Learned estimates of DFT results for possibly hypothetical materials.

With ML-r²SCAN, we obtain for LaRuSi2 (Cmcm) a solar absorptance at zero transmittance of 46.9 %. Calculations on Co2F2SnP (P4mm) with ML-r²SCAN yield a solar absorptance at zero transmittance of 56.3 %.